A fitted model's guesses for possibly hypothetical materials.

According to ML-r²SCAN, FeLa₆S₁₄Sn₂ (#143) (calculated at 300 K) has a tunnelling contribution as a percentage of thermal conductivity of 33.6. According to ML-r²SCAN, MgSnMoO6 (P42nm) (at 300 K) has a tunnelling contribution as a percentage of thermal conductivity of 6.9. According to ML-r²SCAN, K₂O₆PoTe (#225) (calculated at 300 K) has a tunnelling contribution as a percentage of thermal conductivity of 13.0. At the ML-r²SCAN level, ordered KNa₁.₅Li₀.₅AsO₄ (#164) (calculated at 300 K) shows a tunnelling contribution as a percentage of thermal conductivity of 37.9. According to ML-r²SCAN, FeLa₄S₁₀Sb₂ (#57) (calculated at 300 K) has a tunnelling contribution as a percentage of thermal conductivity of 34.4. At the ML-r2SCAN+rVV10 level, F₈Mn₂Sn (#2) (calculated at 300 K) shows a tunnelling contribution as a percentage of thermal conductivity of 22.4. At the ML-r²SCAN level, Zn3P7 (P212121) (at 300 K) shows a tunnelling contribution as a percentage of thermal conductivity of 2.2. According to ML-r²SCAN, B₄CO₈ (#193) (calculated at 300 K) has a tunnelling contribution as a percentage of thermal conductivity of 2.9. According to ML-r2SCAN+rVV10, S₂SeY₂ (#160) (calculated at 300 K) has a tunnelling contribution as a percentage of thermal conductivity of 1.7. At the ML-r²SCAN level, Ba₂O₆TeTi (#62) (calculated at 300 K) shows a tunnelling contribution as a percentage of thermal conductivity of 25.0. At the ML-r²SCAN level, Pb2HfZrO6 (R3) (at 300 K) shows a tunnelling contribution as a percentage of thermal conductivity of 28.5. At the ML-r²SCAN level, Ba₃InLaO₆ (#167) (calculated at 300 K) shows a tunnelling contribution as a percentage of thermal conductivity of 12.6. At the ML-r2SCAN+rVV10 level, RbS₄Tl₃Zn₄ (#123) (calculated at 300 K) shows a tunnelling contribution as a percentage of thermal conductivity of 21.6. According to ML-r²SCAN, O₂P₂S₆Sr₃ (#164) (calculated at 300 K) has a tunnelling contribution as a percentage of thermal conductivity of 20.5. According to ML-r²SCAN, Al₂GeSe (#122) (calculated at 300 K) has a tunnelling contribution as a percentage of thermal conductivity of 0.9. According to ML-r²SCAN, BCF₂O₃Pb (#176) (calculated at 300 K) has a tunnelling contribution as a percentage of thermal conductivity of 31.2.